Estimates from a network trained on simulations for materials that may not exist.

compound & space group & case & functional & remark & result \\
\hline
amorphous 79.5TiO$_2$·13.3Nb$_2$O$_5$·7.2Ta$_2$O$_5$ & - & - & ML-r²SCAN with HSE06's shift & a learned potential made the glass; this method failed a lab check & estimated Tauc gap energy E$_T$ 4.1 eV \\
Ag$_7$TaO$_6$ (2-1-13) & R3, No. 146 & - & ML-r²SCAN & - & E$_{surf}$ 0.7 J/m2 \\
Nd24Al7CrO48 & P2 & - & ML-r²SCAN & - & low-frequency dielectric constant 17 \\
Mg$_5$CdS$_6$ & C2/m, No. 12 & substitutional In on the Cd site (In$_{\mathrm{Cd}}$), in the growth that favours it most & ML-r²SCAN with HSE06 band edges & further charges may be stable & E$_{form}$ (E$_F$ at midgap) -0.2 eV \\
Cs$_3$Rb$_3$TlIn$_6$Cl$_{25}$ & I-4, No. 82 & - & ML-HSE06 & - & estimated energy gap 4.7 eV \\
Y$_2$AuGaO$_5$ & P-1, No. 2 & at 300 K & ML-r²SCAN & - & phonon thermal conductivity of the isotopically pure crystal 6 W/(m K) \\
Y2ZrO5 & Cmc21 & - & ML-G0W0 with spin-orbit coupling & - & estimated energy gap 6.6 eV \\
lead uranate & Pbcm & Sm-on-Pb substitution, growth conditions giving the lowest defect formation energy & ML-r²SCAN with HSE06 band edges & further charges may be stable & E$_{form}$ (E$_F$ at midgap) 0.3 eV \\
CsLaO$_2$ & P6$_3$/mmc, No. 194 & - & ML-HSE06 & - & estimated energy gap 4.2 eV \\
Cd$_2$OSe & Cm, No. 8 & - & ML-r²SCAN & - & ion-clamped dielectric constant 7.2 \\
BaScAgTe3 & P21/m & - & ML-r²SCAN+rVV10 & without LO-TO splitting & highest Γ-point phonon frequency 213 cm⁻¹ \\
Cs$_2$V$_2$O$_6$·H$_2$O & Pbcm, No. 57 & Cs-on-vanadium antisite (Cs$_{\mathrm{V}}$) & ML-DD-RSH-CAM & further charges may be stable & (+1/0) CTL above the VBM 3.5 eV \\
Cs$_2$TiW$_3$O$_{12}$ (0001) & R-3m, No. 166 & - & an ML model of the study of adsorption in HSE06 (starting from r²SCAN's structures) & - & E$_{ad}$ of H using HSE06 -0.4 eV \\
Fe$_2$WPd & Fm-3m, No. 225 & - & ML-r²SCAN & - & E$_f$ 0.2 eV atom⁻¹ \\
amorphous S oxynitride with 23% N & - & - & ML-r²SCAN & a learned potential made the glass & energy of formation (E$_{form}$) -1.6 eV atom⁻¹ \\
Sr$_8$O$_{15}$ (001) & P-1, No. 2 & - & ML-r²SCAN & - & E$_{surf}$ 0.4 J/m2 \\